Surrogate-model predictions

bixbyite In2O3, cadmium at an indium site beside beryllium in place of one indium atom; ML-estimated HSE06 (remark: shallow levels aren't counted); thermodynamic charge transition level (+1/0) from the valence band 0.8 eV
rutile GeO2, Ca on Ge's site next to S on O's site; ML-HSE06 (remark: shallow levels aren't counted); position of the +2/0 level above the VBM 1.65 eV
monoclinic Ga2O3, complex of Re occupying one Ga site and Hf substituting for Ga at nearest-neighbour separation; ML-predicted HSE06 (remark: shallow levels aren't counted); transition level above valence band (+4/+3) 1.12 eV
quartz (SiO2) (P3221), C interstitial in the first coordination shell of one Si atom in place of a host O atom; estimated HSE06 (remark: shallow levels aren't counted); +1/0 level relative to the VBM 3.85 eV
polar orthorhombic HfO2 (Pca21), In-on-Hf substitution with one La atom in place of a host Hf atom as its nearest neighbour; ML-HSE06 (remark: shallow levels aren't counted); transition level above valence band (+1/0) 0.52 eV
wurtzite ZnO, complex of the Li_i defect and a single Ta atom replacing Zn at nearest-neighbour separation; ML-predicted HSE06 (remark: shallow levels aren't counted); transition level above valence band (+4/+3) 1.39 eV
rutile SnO2, Se on O's site next to interstitial F; ML-estimated HSE06 (remark: shallow levels aren't counted); location of ε(+3/+1) above the valence band edge 0.86 eV
bulk 2H-MoS2, Fe_i interstitial beside Re replacing a Mo atom; estimated HSE06 (remark: shallow levels aren't counted); transition level above valence band (+1/0) 1.33 eV
silicon, Se on the Si sublattice with one H atom in an interstitial position as its nearest neighbour; estimated HSE06 (remark: shallow levels aren't counted); thermodynamic charge transition level (+1/0) from the valence band 1.04 eV
alpha-Al2O3 (R-3c), substitutional P on the O site adjacent to Sn on the Al sublattice; surrogate HSE06 (remark: shallow levels aren't counted); thermodynamic +4/+3 level above the valence band 1.45 eV
wurtzite AlN, Na at an Al site next to a H interstitial; surrogate HSE06 (remark: shallow levels aren't counted); ε(+1/0) above the valence band maximum 0.68 eV
hexagonal La2O3 (P-3m1), Te on O's site next to interstitial O; estimated HSE06 (remark: shallow levels aren't counted); 0/-2 charge-state transition energy above the VBM 2.58 eV
zinc-blende BAs, Ni on B's site next to interstitial F; ML-estimated HSE06 (remark: shallow levels aren't counted); transition level above valence band (-1/-2) 1.34 eV
zinc-blende ZnS (F-43m), Mg substituting for Zn paired with an extra, interstitial Co atom; ML-predicted HSE06 (remark: shallow levels aren't counted); location of ε(+1/0) above the valence band edge 3.1 eV
hexagonal GaN, one Li atom in an interstitial position and a single Cu interstitial side by side; surrogate HSE06 (remark: shallow levels aren't counted); E(+3/+2) − E_VBM 0.06 eV
InGaZnO4 (P2/m), complex of K in place of one In atom and Y in place of one Ga atom, an ordered alloy; estimated HSE06 (remark: shallow levels aren't counted); ε(+2/+1) − E_V 0.09 eV
monoclinic ZrO2, Zr vacancy paired with Sc substituting for Zr at nearest-neighbour distance; ML-predicted HSE06 (remark: shallow levels aren't counted); transition level above valence band (-3/-5) 2.26 eV
zinc-blende GaAs, F on As's site next to N on As's site; ML-predicted HSE06 (remark: shallow levels aren't counted); ε(+1/0) referenced to the valence band edge 0.67 eV
4H-SiC, B_C-Ni_C complex; estimated HSE06 (remark: shallow levels aren't counted); +1/0 charge-state transition energy above the VBM 1.14 eV
zinc-blende InP (F-43m), complex of an As_In substitution and Te at a P site; ML-predicted HSE06 (remark: shallow levels aren't counted); ε(+3/+2) above the valence band maximum 0.04 eV
2H-WSe2, Mg-on-W substitution as a nearest neighbour of an extra Ni atom between lattice sites; ML-estimated HSE06 (remark: shallow levels aren't counted); thermodynamic -1/-2 level above the valence band 0.86 eV
MgO (Fm-3m), Ge_Mg substitutional defect with substitutional Ni on the Mg site as its nearest neighbour; surrogate HSE06 (remark: shallow levels aren't counted); +2/0 level, VBM-referenced 4.1 eV
orthorhombic Si2N2O, La_Si substitution beside C substituting for O; estimated HSE06 (remark: shallow levels aren't counted); ε(+1/0) − E_V 1.61 eV
cubic Y2O3, first-neighbour pair formed by C occupying one O site and Al at a site normally held by Y; estimated HSE06 (remark: shallow levels aren't counted); transition level above valence band (+4/+2) 2.83 eV